Estimated by a model fitted to DFT

Crystal  Symmetry  System  Theory  Remark  Result
c-boron nitride  -  pair made of a copper substitutional on boron and a germanium substitutional on boron  ML-estimated HSE06  -  complex binding energy (> 0 is attractive) for (Cu_{B}–Ge_{B})^{+} formed from Cu_{B}^{0} + Ge_{B}^{+} 0.31 eV
cubic Y2O3  Ia-3  Sr on Y's site next to Te on O's site  ML-predicted HSE06  shallow levels aren't counted  transition level (+/−) below Ec 3.6 eV
monoclinic HfO2  -  Te–Cu defect pair (Te_{O}–Cu_{i})  ML-HSE06  -  complex binding energy (> 0 is attractive) for (Te_{O}–Cu_{i})^{-} formed from Te_{O}^{0} + Cu_{i}^{-} 1.04 eV
AlN  -  As–Mo defect pair (AsAl–MoAl)  surrogate HSE06  shallow levels aren't counted  triple donor level (3+/2+) above Ev 2.22 eV
zinc-blende InP  F-43m  Ag on In's site next to Ca on In's site  ML-HSE06  shallow levels aren't counted  double acceptor level (−/2−) above Ev 0.53 eV
rutile GeO2  P42/mnm, tetragonal  Ca–N defect pair (Ca_{Ge}–N_{i})  estimated HSE06  shallow levels aren't counted  triple donor level (3+/2+) below Ec 3.6 eV
diamond (C)  -  As–Li defect pair (As_{C}–Li_{i})  ML-estimated HSE06  shallow levels aren't counted  donor level (+/0) above Ev 2.81 eV
diamond cubic Si  Fd-3m  interstitial H next to interstitial Ni  surrogate HSE06  -  complex binding energy (> 0 is attractive) for EF at midgap 0.26 eV
monoclinic ZrO2  P21/c, monoclinic  Ba–Cl defect pair (Ba_{Zr}–Cl_{i})  estimated HSE06  -  complex binding energy (> 0 is attractive) for neutral pair from neutral constituents 1.74 eV
4H-SiC  -  Sc–Li defect pair (Sc_{Si}–Li_{i})  ML-predicted HSE06  shallow levels aren't counted  donor level (+/0) above Ev 0.12 eV
Ge  -  Se–Te defect pair (SeGe–TeGe)  estimated HSE06  -  complex binding energy (> 0 is attractive) for neutral pair from neutral constituents 0.42 eV
β-Si3N4  P63/m, hexagonal  Ba–Be defect pair (Ba_{Si}–Be_{i})  ML-estimated HSE06  -  complex binding energy (> 0 is attractive) for (Ba_{Si}–Be_{i})^{+} formed from Ba_{Si}^{-} + Be_{i}^{2+} 2.81 eV
anatase (TiO2)  -  Lu–Ti defect pair (LuTi–TiO)  surrogate HSE06  -  complex binding energy (> 0 is attractive) for EF at midgap 0.86 eV
β-Ga2O3  C2/m, monoclinic  C–Mo defect pair (CGa–MoGa)  surrogate HSE06  -  complex binding energy (> 0 is attractive) for (C_{Ga}–Mo_{Ga})^{4+} formed from C_{Ga}^{+} + Mo_{Ga}^{3+} -0.04 eV
garnet Y3Al5O12  Ia-3d, cubic  Cr_{i} migration, charge state +3  estimated r2SCAN  -  migration barrier 1.18 eV
GaN  -  Mn–Cr defect pair (Mn_{Ga}–Cr_{i})  estimated HSE06  -  complex binding energy (> 0 is attractive) for neutral pair from neutral constituents 2.68 eV
zinc-blende ZnSe  F-43m  Cl on Se's site next to Sr on Zn's site  ML-predicted HSE06  -  complex binding energy (> 0 is attractive) for (Cl_{Se}–Sr_{Zn})^{+} formed from Cl_{Se}^{+} + Sr_{Zn}^{0} 0.33 eV
alpha-Al2O3  -  Be–Ta defect pair (BeAl–TaAl)  estimated HSE06  shallow levels aren't counted  double donor level (2+/+) below Ec 7.82 eV
ZnO  -  As–Be defect pair (As_{O}–Be_{i})  estimated HSE06  -  complex binding energy (> 0 is attractive) for neutral pair from neutral constituents 2.52 eV
bixbyite In2O3  Ia-3, cubic  Mo–S defect pair (MoIn–SO)  ML-HSE06  -  complex binding energy (> 0 is attractive) for (Mo_{In}–S_{O})^{7+} formed from Mo_{In}^{3+} + S_{O}^{4+} -3.21 eV
alpha-quartz SiO2  P3221  Hf on Si's site next to interstitial Fe  ML-HSE06  -  complex binding energy (> 0 is attractive) for (Hf_{Si}–Fe_{i})^{0} formed from Hf_{Si}^{0} + Fe_{i}^{0} 0.47 eV
sphalerite (ZnS)  -  Re–vacancy defect pair (ReZn–VZn)  ML-estimated HSE06  shallow levels aren't counted  acceptor level (0/−) above Ev 1.32 eV
CuAu-I ordered InGaAs2  P-4m2, tetragonal  C–Y defect pair (CGa–YIn), ordered alloy phase  ML-estimated HSE06  -  complex binding energy (> 0 is attractive) for EF at midgap 0.21 eV
molybdenite (MoS2)  P63/mmc, hexagonal  Mn–Re defect pair (MnMo–ReMo)  surrogate HSE06  shallow levels aren't counted  acceptor level (0/−) above Ev 1.41 eV